{"formula": "Sb3Hf gate on amorphous Al2O3", "xc": "ML-DFT (r2SCAN)", "remark": "a learned potential made the glass; this method failed a lab check", "effective work function [eV]": 4.48}
{"formula": "crystalline PbNbC2 gate on amorphous Al2O3", "xc": "ML-DFT (r2SCAN)", "remark": "a learned potential made the glass; this method failed a lab check", "effective work function [eV]": 4.27}
{"formula": "GaSi3 gate on amorphous HfO2", "xc": "ML-DFT (r2SCAN)", "remark": "a learned potential made the glass; this method failed a lab check", "effective work function [eV]": 3.69}
{"formula": "crystalline Hf3TiC4 gate on amorphous ZrO2", "xc": "ML-DFT (r2SCAN)", "remark": "a learned potential made the glass; this method failed a lab check", "effective work function [eV]": 4.57}
{"formula": "largely disordered BeHf gate on amorphous Al2O3, with 4.5 O/nm² at the interface", "xc": "ML-DFT (r2SCAN)", "remark": "a learned potential made the glass; this method failed a lab check", "effective work function [eV]": 3.49}
{"formula": "Co gate on amorphous HfSiO4, with 7 O/nm² at the interface", "xc": "ML-DFT (r2SCAN)", "remark": "a learned potential made the glass; this method failed a lab check", "effective work function [eV]": 5.59}
{"formula": "crystalline HfZrN2 gate on amorphous ZrO2", "xc": "ML-DFT (r2SCAN)", "remark": "a learned potential made the glass; this method failed a lab check", "effective work function [eV]": 3.63}
{"formula": "PdAl gate on amorphous SiO2", "xc": "ML-DFT (r2SCAN)", "remark": "a learned potential made the glass; this method failed a lab check", "effective work function [eV]": 4.20}
{"formula": "MgPd gate on amorphous HfO2", "xc": "ML-DFT (r2SCAN)", "remark": "a learned potential made the glass; this method failed a lab check", "effective work function [eV]": 3.66}
{"formula": "Cu3Ni gate on amorphous HfO2", "xc": "ML-DFT (r2SCAN)", "remark": "a learned potential made the glass; this method failed a lab check", "effective work function [eV]": 4.12}
{"formula": "LaSr on amorphous ZrO2", "xc": "ML-DFT (r2SCAN)", "remark": "a learned potential made the glass; this method failed a lab check", "effective work function [eV]": 3.55}
{"formula": "NiBi gate on amorphous SiO2", "xc": "ML-DFT (r2SCAN)", "remark": "a learned potential made the glass; this method failed a lab check", "effective work function [eV]": 4.10}
{"formula": "Ni3Pt gate on amorphous HfO2", "xc": "ML-DFT (r2SCAN)", "remark": "a learned potential made the glass; this method failed a lab check", "effective work function [eV]": 4.51}
{"formula": "CrOs on amorphous HfO2", "xc": "ML-DFT (r2SCAN)", "remark": "a learned potential made the glass; this method failed a lab check", "effective work function [eV]": 4.15}
{"formula": "Nb3W gate on amorphous ZrO2", "xc": "ML-DFT (r2SCAN)", "remark": "a learned potential made the glass; this method failed a lab check", "effective work function [eV]": 3.92}
{"formula": "largely disordered PtY gate on amorphous SiO2", "xc": "ML-DFT (r2SCAN)", "remark": "a learned potential made the glass; this method failed a lab check", "effective work function [eV]": 3.20}
{"formula": "Sc3Re on amorphous HfO2", "xc": "ML-DFT (r2SCAN)", "remark": "a learned potential made the glass; this method failed a lab check", "effective work function [eV]": 3.32}
{"formula": "IrZn gate on amorphous Al2O3, with 2 O/nm² at the interface", "xc": "ML-DFT (r2SCAN)", "remark": "a learned potential made the glass; this method failed a lab check", "effective work function [eV]": 4.66}
{"formula": "Sn3Pt on amorphous HfSiO4", "xc": "ML-DFT (r2SCAN)", "remark": "a learned potential made the glass; this method failed a lab check", "effective work function [eV]": 4.48}
{"formula": "Au3Pt gate on amorphous Al2O3, with 4.5 O/nm² at the interface", "xc": "ML-DFT (r2SCAN)", "remark": "a learned potential made the glass; this method failed a lab check", "effective work function [eV]": 6.45}
{"formula": "crystalline TaTiN2 on amorphous HfSiO4 with 7 O/nm² between them", "xc": "ML-DFT (r2SCAN)", "remark": "a learned potential made the glass; this method failed a lab check", "effective work function [eV]": 5.63}
{"formula": "W3Zr gate on amorphous SiO2", "xc": "ML-DFT (r2SCAN)", "remark": "a learned potential made the glass; this method failed a lab check", "effective work function [eV]": 3.86}
{"formula": "AlGa on amorphous SiO2", "xc": "ML-DFT (r2SCAN)", "remark": "a learned potential made the glass; this method failed a lab check", "effective work function [eV]": 4.06}
{"formula": "BaHf gate on amorphous HfO2, with 2 O/nm² at the interface", "xc": "ML-DFT (r2SCAN)", "remark": "a learned potential made the glass; this method failed a lab check", "effective work function [eV]": 3.27}
{"formula": "NiBe gate on amorphous SiO2", "xc": "ML-DFT (r2SCAN)", "remark": "a learned potential made the glass; this method failed a lab check", "effective work function [eV]": 4.13}
{"formula": "BaTl gate on amorphous ZrO2", "xc": "ML-DFT (r2SCAN)", "remark": "a learned potential made the glass; this method failed a lab check", "effective work function [eV]": 3.54}
{"formula": "Os3Tl on amorphous ZrO2", "xc": "ML-DFT (r2SCAN)", "remark": "a learned potential made the glass; this method failed a lab check", "effective work function [eV]": 4.27}
{"formula": "Pd3Ni gate on amorphous SiO2", "xc": "ML-DFT (r2SCAN)", "remark": "a learned potential made the glass; this method failed a lab check", "effective work function [eV]": 4.72}
{"formula": "PdZr gate on amorphous HfO2", "xc": "ML-DFT (r2SCAN)", "remark": "a learned potential made the glass; this method failed a lab check", "effective work function [eV]": 3.62}
{"formula": "Bi3C on amorphous HfO2", "xc": "ML-DFT (r2SCAN)", "remark": "a learned potential made the glass; this method failed a lab check", "effective work function [eV]": 4.26}
{"formula": "largely disordered BeW on amorphous ZrO2", "xc": "ML-DFT (r2SCAN)", "remark": "a learned potential made the glass; this method failed a lab check", "effective work function [eV]": 3.89}
{"formula": "crystalline AgCd gate on amorphous Al2O3", "xc": "ML-DFT (r2SCAN)", "remark": "a learned potential made the glass; this method failed a lab check", "effective work function [eV]": 4.18}